# ML estimates for real and hypothetical materials

We ran ML-DFT (r2SCAN) on TiV2Bi (P-1) and found that its largest spin moment within a sphere is 1.39 μB.
When Ti2AlNiMo3C4 (P-3m1) is calculated with ML-DFT (r2SCAN), the largest spin moment within a sphere is 0.62 μB.
We ran ML-DFT (r2SCAN) on La2Mn2Ge2Bi (C2/m) and found that its largest spin moment within a sphere is 3.83 μB.
We ran ML-DFT (r2SCAN) on Sc6FeSi2Se14 (P3) and found that its largest spin moment within a sphere is 3.47 μB.
We ran ML-r2SCAN+U on SrMnCr2WO10 (Pmma) and found that its largest spin moment within a sphere is 2.58 μB.
We ran ML-DFT (r2SCAN) on Y3Ru4Si4 (I-43m) and found that its largest spin moment within a sphere is 0.22 μB.
When MnBi2Se4 (C2/m) is calculated with ML-r2SCAN+rVV10, the largest spin moment within a sphere is 4.38 μB.
We ran ML-r2SCAN+U on SrV2ZnSb2O11 (C2/m) and found that its largest spin moment within a sphere is 0.76 μB.
When MnIr8Ca2 (C2/m) is calculated with ML-DFT (r2SCAN), the largest spin moment within a sphere is 3.55 μB.
We ran ML-r2SCAN+U on Ba4Mn4SbAs3F28 (R-3m) and found that its largest spin moment within a sphere is 4.26 μB.
When Pd2Co3Ga9 (Cmcm) is calculated with ML-DFT (r2SCAN), the largest spin moment within a sphere is 0.56 μB.
We ran ML-r2SCAN+U on FePdBO6 (P-42_1m) and found that its largest spin moment within a sphere is 3.51 μB.
We ran ML-DFT (r2SCAN) on La3Co2Ni9 (Immm) and found that its largest spin moment within a sphere is 1.95 μB.
We ran ML-DFT (r2SCAN) on BeZn2MnS4 (I-42m) and found that its largest spin moment within a sphere is 4.17 μB.
When K2Ni4SnPd2S7 (P2/c) is calculated with ML-DFT (r2SCAN), the largest spin moment within a sphere is 0.84 μB.
When Fr2AgMnF6 (I4/mmm) is calculated with ML-DFT (r2SCAN), the largest spin moment within a sphere is 3.38 μB.